Compound & Space group & Theory & Reflectivity for light of wavelength 450 nm [%] \\
\hline
CoVNb & Imma, #74 & ML-r2SCAN & 59.6 \\
Ga₂IrCr & P4/mmm, #123 & ML-r2SCAN & 47.1 \\
Pt₃CoCaSr₃Ba₁₅ & Pmm2, #25 & ML-r2SCAN & 43.6 \\
Cu₄Co₂Y₅P₂ & P6₃/mmc, #194 & ML-r2SCAN & 45.1 \\
Yb3Pt5Au15 & C2/m & ML-r2SCAN & 51.7 \\
Ga₃Ir₄TiHf₂ & P4̄m2, #115 & ML-r2SCAN & 49.0 \\
VSi₂Pd₁₂W & P4/mmm, #123 & ML-r2SCAN & 61.0 \\
Ni₄Ti₄Si₇ & I4/mmm, #139 & ML-r2SCAN & 46.1 \\